Estimated by a model fitted to DFT

LaAlO3(11-20) [R-3c]/YScO3(100) [Pnma] junction
functional: ML-estimated r²SCAN+rVV10
work of separation: 3.42 J/m²

Fm-3m HfC(100) on I4/mmm KrF2(101)
functional: ML-estimated r²SCAN+rVV10
remark: this method failed a lab check: work of separation
work of separation: 4.02 J/m²

Ca(111) [Fm-3m]/NbAs(101) [I41md] junction
functional: ML-estimated r²SCAN+rVV10
work of separation: 2.49 J/m²

InAs(110) [F-43m]/BaNb2O6(010) [C2221] junction
functional: ML-estimated r²SCAN+rVV10
work of separation: 0.62 J/m²

NbIr3(111) [Pm-3m]/Pd2Si(11-21) [P-62m] junction
functional: ML-estimated r²SCAN+rVV10
work of separation: 4.22 J/m²

Pm-3m VRh3(100) on I-42d CaGeN2(001)
functional: ML-estimated r²SCAN+rVV10
remark: this method failed a lab check: work of separation
work of separation: 3.34 J/m²

R-3 Mo3Te4(10-11) on P21/m TaSe3(001)
functional: ML-estimated r²SCAN+rVV10
work of separation: 0.36 J/m²

AuZn(110) [Pm-3m]/ZnSe(110) [F-43m] junction
functional: ML-estimated r²SCAN+rVV10
remark: this method failed a lab check: work of separation
work of separation: 0.93 J/m²